Machine-learning estimates, not calculations

the orthorhombic CaCl₂(100)/orthorhombic RuSb₂(010) interface was studied in estimated r2SCAN+rVV10, where its work of separation equals 0.2 J/m².

the bcc Mo(100)/rutile IrO₂(100) interface was studied in estimated r2SCAN+rVV10, where its work of separation equals 4.8 J/m².

Within estimated r2SCAN+rVV10, the bcc Nb(110)/monoclinic Ni₃Sn₄(001) interface is found to have a work of separation of 3.3 J/m².

the scheelite-type CaZnF₄(112)/trigonal MgBr₂(0001) interface was studied in estimated r2SCAN+rVV10, where its work of separation equals 0.3 J/m².

Within estimated r2SCAN+rVV10, the tetragonal Cr₅B₃(101)/hexagonal Dy(101̄0) interface is found to have a work of separation of 4.2 J/m².

P6/mmm ScB2(11-20) on Pm-3m TbHg(100) was studied in estimated r2SCAN+rVV10, where its work of separation equals 3 J/m².

Within estimated r2SCAN+rVV10, P213 RhSi(100) on I-43d Bi4Ge3O12(100) (remark: this method failed a lab check: work of separation) is found to have a work of separation of 1.4 J/m².

the hexagonal Ti₂AlC(0001)/hexagonal Nb₄AlC₃(0001) interface was studied in estimated r2SCAN+rVV10, where its work of separation equals 5 J/m².